Surrogate-model predictions for real and hypothetical materials (not simulated directly)

Calculations on monolayer h-BN/PtTe with ML-r2SCAN+rVV10 with HSE06 band edges (remark: this method failed a lab check) yield an electron barrier of 3.6 eV. With ML-HSE06, we obtain for TlBaTiS5 in I4/mcm an estimated band gap of 0.2 eV. With ML-r2SCAN+rVV10, we obtain for Ba$_5$Sb$_4$(001) with a Na(110) overlayer (remark: this method failed a lab check) a work of separation of 0.5 J/m². With ML-r²SCAN, we obtain for the NbAu$_2$/AlGaN$_2$(000$\bar{1}$) interface an interface energy of 1.7 J/m². Calculations on Sc$_3$RhCu$_2$ in P$\bar{3}$m1 with ML-r²SCAN yield a plasma frequency of 4.7 eV. With ML-r²SCAN, we obtain for TaSeO$_5$ in P1 a hole mass of 4 m_e. With ML-r2SCAN with HSE06 band edges, we obtain for the MoNi$_4$/Ge(111) interface (remark: this method failed a lab check) an electron barrier of 0.6 eV. With ML-r²SCAN, we obtain for LaYAl2O6 in P1 a bulk modulus of 193 GPa. With ML-r2SCAN+rVV10, we obtain for bilayer CrSe3 (remark: this method failed a lab check) a work of separation of 0.37 J/m². Calculations on Y$_3$GaS$_6$ in Ia$\bar{3}$ with ML-HSE06 yield an estimated band gap of 1.3 eV. With ML-r2SCAN+rVV10 with HSE06 band edges, we obtain for a Pb(001)/orthorhombic perovskite-structured SrHfO$_3$(001) stack an electron barrier of 2.1 eV. Calculations on GeFeTe in P$\bar{3}$m1 with ML-r2SCAN+rVV10 yield a bulk modulus of 39 GPa. Calculations on Zr$_4$TiTa$_2$N in P$\bar{3}$m1 with ML-r²SCAN yield a plasma frequency of 3.2 eV. With ML-r²SCAN, we obtain for the Hf$_5$In$_2$ (11$\bar{2}$3) surface in R$\bar{3}$m a surface energy of 1.7 J/m2. With ML-r²SCAN, we obtain for CaPd$_6$Sn$_4$ in P$\bar{6}$m2 a bulk modulus of 117 GPa. With ML-r²SCAN, we obtain for amorphous Sc63Hf37 oxide (remark: a learned potential made the glass) a static dielectric constant of 20. Calculations on ZnF$_2$ in Pn$\bar{3}$m with ML-r²SCAN yield an estimated band gap of 4.2 eV. With ML-r²SCAN, we obtain for the Be$_5$Au/β-Ga$_2$O$_3$(100) interface an interface energy of -3.5 J/m². With ML-r²SCAN, we obtain for the NiP/InP(100) interface an interface energy of 1.1 J/m². With ML-r2SCAN with HSE06 band edges, we obtain for a C substitutional on Bi ($\mathrm{C_{Bi}}$) in BiSi$_2$Se$_6$ in P$\bar{1}$ (in the growth limit that most favours this defect) (remark: further charges may be stable) a formation energy with Fermi level in mid gap of 2.3 eV. With ML-HSE06 with spin-orbit coupling where it matters, over all directions, we obtain for SrZnBe$_2$O$_4$ in P$\bar{6}$2c (carriers: electrons) a mean electron effective mass of 0.5 m_e. With ML-r2SCAN with hybrid band edges, we obtain for amorphous Hf0.7Nb0.3O1.84N0.2 on 4H-SiC (remark: a learned potential made the glass; this method failed a lab check) an electron barrier of -0.1 eV. Calculations on BaIr$_2$Ga$_5$ in Immm with ML-r²SCAN yield a plasma frequency of 4.2 eV. Calculations on Al$_2$SSe$_2$ in Cc with ML-r2SCAN+rVV10 yield a formation energy of -1.1 eV/atom.